Machine-learning estimates, not calculations

Crystal  Space group  Case  Method  Migration barrier [eV]
Y3Al5O12  Ia-3d  tin migration by the interstitial mechanism, garnet, charge +4  ML-estimated r2SCAN  1.6